Source of all values: a machine-learned model estimating the named method's output, not calculations or measurements. Some random noise has been added.

Based on ML-estimated DFT (r2SCAN), the best-site segregation energy for In occupying one Si site at the interface between Tm and SiGe(001) (remark: an idealized interface) is estimated at about -0.9 eV.
Going by ML-estimated hybrid DFT (HSE06), the binding energy (positive if they attract) (between neutral defects) for a substitutional Cl dopant complexed with a substitutional Pt dopant in diamond cubic Si should be about 2.0 eV.
Applied to a defect pair of ruthenium at the aluminum position and the ruthenium interstitial in rhombohedral perovskite lanthanum aluminate, ML-estimated hybrid DFT (HSE06) gives the binding energy of the complex (neutral defects, energy cost of separating the pair) as 0.90 eV.
The entry for the B interstitial in the interfacial region of Er3Si5/Si(110) (remark: an idealized interface) records the ML-estimated DFT (r2SCAN) interfacial segregation energy (energy at the preferred interface site, taking the semiconductor interior as zero) as -4.79 eV.
System: an aluminum–germanium defect pair (Alᵢ–Ge(C)) in cubic diamond (C); functional: ML-estimated hybrid DFT (HSE06); pair binding energy for neutral pair from neutral constituents (positive means attraction): 0.3 eV.
With exchange and correlation described by ML-estimated hybrid DFT (HSE06), the overall binding energy for a dopant-vacancy complex of composition B3V in α-germanium (remark: all defects neutral) is 0.3 eV.
As for interstitial Ru held at a vacant site bordered by four Sb in substitutional positions in α-germanium (remark: all defects neutral), the binding energy of the added interstitial with ML-estimated hybrid DFT (HSE06) comes out at about 1.7 eV.
The interfacial work of separation obtained with ML-estimated r²SCAN+rVV10 for the Ti(0001)/fluorite-type CaF2(111) junction incorporating 1.1e15 atoms/cm² of Mg (remark: this method failed a lab check: a work of adhesion's change between two substrates) is 0.6 J/m².
Our ML-estimated DFT (r2SCAN) estimate of the work of separation for Ru(0001) bonded to rock salt-type NbC(001) with S at an areal density of 2.9 nm^-2 in between (remark: not checked against measurements) is 1.27 J/m².
Note that the ML-estimated r²SCAN+rVV10 work of separation (relaxed, with the impurity staying on whichever surface gives the lower energy) for a layer of Sn(100) on a substrate of W5Si3-type Mo5Si3(101) with a sheet density of 3.8e14 C atoms per cm² sandwiched between them (remark: this method has passed no lab check, and failed one on pairs that react) is 1.64 J/m².
The ML-estimated DFT (r2SCAN) number for the segregation energy (final minus initial energy as the dopant leaves the semiconductor interior for the best interface site) of interstitial Hf at an interface site in the Ca5Ge3/Ge(001) stack (remark: an idealized interface) is -1.53 eV.
The relaxed work of separation (cost per unit area of detaching the film, with the impurity on the more favourable face) obtained with ML-estimated DFT (r2SCAN) for the Pt(111)/lithium metasilicate-type Li2SiO3(100) junction incorporating an amount of F equivalent to 0.47 ML (remark: not checked against measurements) is 0.28 J/m².
For the relaxed separation energy per unit area of Sc(0001) deposited over 1.2e15 atoms/cm² of B on In2O3(110) (bixbyite type) (remark: this method failed a lab check: a work of adhesion's change between two substrates), ML-estimated r²SCAN+rVV10 yields 4.5 J/m².
In this work, the neutral binding energy (referenced to the two isolated neutral defects, positive if pairing is favoured) for one Zr atom adsorbed on the sheet paired with one C atom adsorbed on the sheet at nearest-neighbour distance in 1L-WS2 at the ML-estimated hybrid DFT (HSE06) level is 4.42 eV.
System: Ru on Ga's site next to interstitial O in zinc-blende GaP (F-43m); functional: ML-estimated hybrid DFT (HSE06); association energy (neutral pair from neutral constituents, positive if bound): 0.6 eV.
ML-estimated hybrid DFT (HSE06) puts the sequential binding energy (energy with which the preformed neutral cluster holds one further neutral interstitial) for a monovacancy with one C substituted in its first shell in diamond-cubic Ge (No. 227) with one Cl atom in an interstitial position attached at 2.8 eV.
